Machine-learning estimates, not calculations

With ML-predicted HSE06, we obtain for Te on O's site next to interstitial N in α-quartz SiO2 (remark: shallow levels aren't counted) a location of ε(+2/+1) above the valence band edge of 1.02 eV.
With surrogate HSE06, we obtain for the Zn_Ga-C_i complex in wurtzite GaN [P63mc] (remark: shallow levels aren't counted) a 0/-1 level relative to the VBM of 2.53 eV.
With surrogate HSE06, we obtain for Ga on Al's site next to La on Al's site in sapphire (Al2O3) (remark: shallow levels aren't counted) a +2/+1 level relative to the VBM of 0.35 eV.
With surrogate HSE06, we obtain for K on Ga's site next to a vacancy of Ga in zinc-blende GaAs [F-43m] (remark: shallow levels aren't counted) a thermodynamic charge transition level (-2/-3) from the valence band of 0.88 eV.
With ML-HSE06, we obtain for Ti substituting for Hf paired with a W_Hf substitution in monoclinic HfO2 (remark: shallow levels aren't counted) an energy of the -2/-3 transition above the valence band top of 5.55 eV.
With ML-HSE06, we obtain for Ta at a Ti site next to a N_i interstitial in anatase TiO2 (remark: shallow levels aren't counted) a thermodynamic +2/+1 level above the valence band of 2.24 eV.
With estimated HSE06, we obtain for the N-on-O substitution immediately neighbouring the Li_Sn substitutional defect in rutile SnO2 (remark: shallow levels aren't counted) a transition level for +2/0 relative to the VBM of 1.82 eV.
With ML-HSE06, we obtain for Si on La's site next to Sn on Al's site in rhombohedral LaAlO3 (remark: shallow levels aren't counted) a transition level above valence band (0/-1) of 4.86 eV.
Calculations on the nearest-neighbour configuration of Ni at an interstitial site and W substituting for Si in HfSiO4 [I41/amd] with estimated HSE06 (remark: shallow levels aren't counted) yield a -3/-4 ionization level above the VBM of 6.97 eV.
With ML-estimated HSE06, we obtain for In on Be's site next to a vacancy of O in alpha-BeO (remark: shallow levels aren't counted) a (-1/-2) level measured from the valence band maximum of 8.04 eV.
With ML-estimated HSE06, we obtain for Ca on Ti's site next to interstitial Mn in tetragonal SrTiO3 [I4/mcm] (remark: shallow levels aren't counted) a transition level above valence band (0/-1) of 2.37 eV.
With ML-HSE06, we obtain for interstitial C and one Ge atom in place of a host B atom side by side in bulk hexagonal BN (remark: shallow levels aren't counted) a transition level above valence band (+1/0) of 2.39 eV.
With estimated HSE06, we obtain for the Re_In-Ti_In pair in cubic In2O3 (remark: shallow levels aren't counted) a thermodynamic charge transition level (+5/+4) from the valence band of 1.04 eV.
With ML-HSE06, we obtain for In at a site normally held by Al immediately neighbouring one Sn atom in place of a host Al atom in wurtzite AlN [P63mc] (remark: shallow levels aren't counted) a ε(+1/-1) above the valence band maximum of 4.44 eV.
With surrogate HSE06, we obtain for C on O's site next to interstitial Cr in monoclinic ZrO2 (remark: shallow levels aren't counted) a transition level above valence band (+6/+4) of 2.22 eV.
With ML-HSE06, we obtain for C occupying one N site with the C interstitial as its nearest neighbour in β-Si3N4 [P63/m] (remark: shallow levels aren't counted) a transition level above valence band (-1/-3) of 4.8 eV.
With ML-HSE06, we obtain for a nearest-neighbor pair of Cl replacing an O atom and B at a Mg site in rock-salt MgO (remark: shallow levels aren't counted) a ε(0/-1) referenced to the valence band edge of 6.04 eV.
Calculations on a complex of substitutional Al on the Hf sublattice and a Mg_Zr substitution in HfZrO4 [Pc] (an ordered alloy) with ML-estimated HSE06 (remark: shallow levels aren't counted) yield an energy of the 0/-1 transition above the valence band top of 1.28 eV.
With ML-HSE, we obtain for vanadium (V, which isn't a vacancy) on Si's site next to interstitial Ni in 4H-SiC [P63mc] (remark: shallow levels aren't counted) a (+2/+1) double donor level above the valence band of 0.31 eV.
With surrogate HSE06, we obtain for the C_Y-Zn_Y complex in C-type Y2O3 (remark: shallow levels aren't counted) a transition level for +2/+1 relative to the VBM of 0.9 eV.
Calculations on a complex of Be replacing a C atom and a Be atom occupying a C site in diamond with estimated HSE06 (remark: shallow levels aren't counted) yield a -1/-2 level, VBM-referenced of 3.22 eV.
Calculations on a single F interstitial immediately neighbouring substitutional Li on the Ge site in α-quartz GeO2 [P3121] with estimated HSE06 (remark: shallow levels aren't counted) yield a position of the -3/-4 level above the VBM of 4.37 eV.
With surrogate HSE06, we obtain for the first-neighbour pair formed by Mg occupying one Si site and substitutional Ga on the O site in Si2N2O [Cmc21] (remark: shallow levels aren't counted) an energy of the 0/-1 transition above the valence band top of 2.96 eV.